Learned estimates of DFT results for possibly hypothetical materials:

formula & space group & method & result \\
\hline
CoFe2GaSr6O12 & No. 2 & ML-r²SCAN+U and PBEsol+U & static dielectric constant ε0 18.6 \\
LaAsOSe2 & No. 129 & ML-DD-r²SCANH with spin-orbit coupling & predicted band gap 0.52 eV \\